Estimates, from a fitted model

Columns: ML-estimated bulk modulus K [GPa]; ML-estimated Debye temperature θ_D [kelvin]; ML-estimated formation enthalpy [eV/atom]; ML-estimated thermal conductivity [W/(cm K)]
NaGaTi2O6 = 120 560 -2.8 0.0318
Mn3Cr4O15 = 42 410 -1.9 0.051
KInF4 = 41 290 -2.9 0.0277
NiN2 = 210 630 0.24 0.319
Li4N = 37 600 -0.38 0.303
Ta3In = 180 210 -0.03 0.122
SnMgSb2 = 44 220 -0.21 0.0402
CoIn5Sm = 74 250 -0.33 0.453
WYN3 = 90 370 -1.1 0.074
CrErSb3 = 79 220 -0.52 0.084
NH4P4O6Br = 18 280 -1.4 0.0184
Cr6YbS6 = 77 330 -1.0 0.0206
Sc0.79Cr0.21Al3 = 100 530 -0.39 0.201
CaCo0.1Ni0.9Si2O6 = 120 620 -2.9 0.0446
TiIO = 35 220 -2.2 0.0288
CeSi0.73Cu2Ge1.27 = 100 330 -0.58 0.170
PdTi6SiC4 = 180 640 -0.9 0.162
Mo4Ga3Tb2N3 = 160 370 -0.70 0.129
W2CaO4 = 170 350 -2.2 0.065
As2S = 13 190 -0.13 0.0294
MgTa2C = 180 380 -0.46 0.333
cubic W3Sb4.76Te2.24 (space group Im-3m, No. 229) = 100 250 -0.03 0.051
Si0.34Ge0.66Ru = 190 410 -0.46 0.057
Cd2Se2O7 = 69 300 -1.1 0.0238
Pr6MgSbBrO11 = 110 340 -3.3 0.0132
MgSeO4 = 62 480 -1.7 0.052
Bi3Nb = 58 150 -0.08 0.064
HfN3 = 160 430 -0.73 0.106
Bi2Zn9As8 = 65 250 -0.16 0.0171
CuV2H8O10 = 39 420 -1.4 0.0209
cubic Cs0.4K0.6Br (space group Pm-3m, No. 221) = 15 150 -2.1 0.0112
NdGdO3 = 140 390 -3.8 0.0209